Machine-learning estimates, not calculations

Calculations on Ca occupying one Ge site adjacent to N on the O sublattice in rutile GeO2 with ML-predicted HSE06 (remark: shallow levels aren't counted) yield a transition level for +4/+3 relative to the VBM of 0.39 eV. With ML-estimated HSE06, we obtain for the Al_W-Li_W complex in 2H-WS2 (remark: shallow levels aren't counted) a 0/-1 level, VBM-referenced of 0.08 eV.